Crystal	Symmetry	System	Functional	Remark	Result
cubic AlP (110)/orthorhombic CaBr2 (010) heterojunction	-	-	ML-r2SCAN+rVV10 with HSE06 band edges	-	E_v(film) - E_v(substrate) 1.66 eV
Ga3RuSc3Ge2	P-62m	-	ML-r²SCAN	-	bulk modulus K 109 GPa
Ta3Fe5(1 0 1) slab	I4/mmm	-	ML-r²SCAN	-	surface energy σ 2.82 J m⁻²
RbAl2(PO4)2(OH)·4H2O	Pba2	-	ML-r2SCAN+rVV10	-	shear modulus G 36.2 GPa
1L-GaS on a Pd (111) electrode	-	-	ML-r2SCAN+rVV10	-	W_ad (unrelaxed) 1.16 J m⁻²
Ti6Al2ZnO16	P1	-	an ML model of an optimally tuned hybrid	-	estimated band gap 4.82 eV
KTaO3/BaSnO3 on AgNbO3(001)	-	-	an ML model of a dielectric-dependent hybrid+SOC	this method failed a lab check	E_c(second layer) - E_c(first layer) -0.35 eV
Nb2MgBa3O9(01-12) slab	P-3m1	-	ML-r²SCAN	-	ionization potential 5.63 eV
Hg7Mg11BAsSe11S7	P3m1	-	ML-r²SCAN	-	directionally averaged lattice thermal conductivity κ_l at 300 K for a monoisotopic composition (Peierls–Boltzmann equation, r2SCAN) 1.54 W/mK
BiSn2Mn10Sb3Te18	P-1	-	ML-r2SCAN and r2SCAN+rVV10	-	ion-clamped dielectric constant 17.6
Ni4LaP2(2 1 1) slab	P4_2/mnm	-	ML-r²SCAN	-	E_ad of H using r²SCAN -0.72 eV
stack of two TaI2 monolayers	-	-	ML-r2SCAN+rVV10	this method failed a lab check	interlayer separation energy 0.255 J m⁻²
W2Y2LaN7	P3	-	ML-r²SCAN	-	ion-clamped dielectric constant 8.1
a-(Ga2O3)0.371(La2O3)0.353(HfO2)0.276	-	-	ML-r²SCAN	a learned potential made the glass	DC dielectric constant 18.5
In2SnO4	P-3	(11-20) surface	ML-r²SCAN	-	surface energy σ 0.52 J m⁻²
Mo3NaO8	C2/m	-	ML-r2SCAN+U and HSE06	-	ε_s 9.4
YTaO4	I41/a	Ta on Y's site	ML-HSE	further charges may be stable	(0/+) thermodynamic transition level above the valence band edge 5.21 eV
tetragonal WB (001) on a hexagonal CuAlO2 (10-10) substrate	-	-	ML-r2SCAN+rVV10	this method failed a lab check	work of interfacial separation 1.34 J m⁻²
AuFeV2F12	P-3m1	-	ML-r2SCAN+U	-	m_h* 7.5 mₑ
Ag16Hg7PdGe8S32	P1	neutral S vacancy, S-rich	ML-r²SCAN	-	formation energy 1.07 eV
a-Te0.73Ta0.19Al0.08O1.346N0.473	-	-	ML-r²SCAN	a learned potential made the glass	ΔE_form -1.53 eV atom⁻¹
β-Al0.75Ga1.25O3/β-Al0.75In0.25GaO3 on β-Ga2O3(001)	-	-	an ML model of a dielectric-dependent hybrid+SOC	this method failed a lab check	E_v(first layer) - E_v(second layer) -0.01 eV
Ag2Cu3Sr	P6/mmm	-	ML-r2SCAN+rVV10	-	estimated band gap 0.00 eV
a-Ge12Sb88	-	-	ML-HSE	a learned potential made the glass	estimated E_g (without band tails) 1.27 eV
P-3m1 CaCd2P2(10-11) on P21/m HfS3(001), fit 2	-	-	ML-r2SCAN+rVV10 with HSE06 band edges	-	E_v(film) - E_v(substrate) 1.66 eV
Au7Ir7In4Ca2(1 1 8) slab	I4/mmm	-	ML-r²SCAN	-	surface energy σ 1.22 J m⁻²
Ba24TlSb6I29(1 0 1) slab	P4bm	-	ML-r²SCAN	-	surface energy σ 0.22 J m⁻²
Sr4SiP4	P-43n	at 300 K	ML-r2SCAN+rVV10	-	isotopically pure lattice thermal conductivity 3.7 W/mK
Ga4AuNi3Ti2	P-4m2	-	ML-r²SCAN	-	estimated band gap 0.00 eV
Al3PdPa2	P6_3/mmc	-	ML-r²SCAN	-	shear modulus G 70 GPa
amorphous SiO2/HfO2 with an oxide layer of 75% Al and 25% Ga	-	-	ML-r²SCAN	a learned potential made the glass; this method failed a lab check; the HfO2 is largely crystalline	gate threshold voltage shift 0.195 V
Im-3m Li(110) on Pca21 ZrO2(110), fit 3	-	-	ML-r2SCAN+rVV10	this method failed a lab check	work of interfacial separation 1.66 J m⁻²